Machine-learning estimates, not calculations

The C_i defect paired with substitutional Zr on the Si site at nearest-neighbour distance in Si-I was studied in ML-estimated HSE06 (remark: shallow levels aren't counted), where its 0/-1 level, VBM-referenced equals 1.02 eV.
Within ML-estimated HSE06, a complex of In substituting for Hf and substitutional C on the O site at nearest-neighbour separation in HfZrO4 (space group Pc) (an ordered alloy) is found to have a binding energy for C_O(0) + In_Hf(-1) → C_O–In_Hf(-1) of 0.43 eV.
Within estimated HSE06, the Te_O–V_O complex [0] in Al2O3 (space group C2/m) (θ-phase) is found to have a migration barrier of 4.46 eV.
Within ML-HSE06, C on La's site next to S on O's site in hexagonal La2O3 is found to have a binding energy (positive if they attract) (C_La(-1) + S_O(0) → C_La–S_O(-1)) of 1.95 eV.
A B_W substitution next to a N_Se substitution in 2H-WSe2 was studied in estimated HSE06 (remark: shallow levels aren't counted), where its position of the -2/-3 level above the VBM equals 1.08 eV.
Within ML-predicted HSE06, the La_Ga-H_i complex in hexagonal GaN is found to have a binding energy (attraction positive) for La_Ga(0) + H_i(-1) → La_Ga–H_i(-1) of 0.46 eV.
Sn replacing a Zn atom beside F on the O site in crystalline InGaZnO4, with Ga and Zn ordered in rows was studied in ML-HSE06 (remark: shallow levels aren't counted), where its transition level above valence band (+3/+1) equals 2.43 eV.
Within estimated HSE06, Re substituting for Mo next to W substituting for Mo in bulk 2H-MoS2 (remark: shallow levels aren't counted) is found to have a E(+1/0) − E_VBM of 0.98 eV.